{"compound": "LaF₃", "space_group": "R3̄c", "system": "Cl atom occupying a F lattice site", "method": "ML-r2SCAN with HSE06 band edges", "remark": "further charges may be stable", "(+/0) CTL below the CBM [eV]": 7.3}